| Formula | Symmetry | System | Theory | κ$_{ph}$ with boundary scattering for 100 nm grains [W/mK] |
|---|---|---|---|---|
| As$_6$Hf$_4$NiO$_{24}$ | #148 | at 300 kelvin | ML-r²SCAN+U | 1.48 |
| NASICON-type KO$_{12}$P$_3$Zr$_2$ | - | at 300 kelvin | ML-r²SCAN | 1.24 |
| GeMgNa$_2$S$_4$ | #121 | at 300 kelvin | ML-r²SCAN | 1.33 |
| MgPSbSn | #9 | at 300 kelvin | ML-r²SCAN+rVV10 | 3.62 |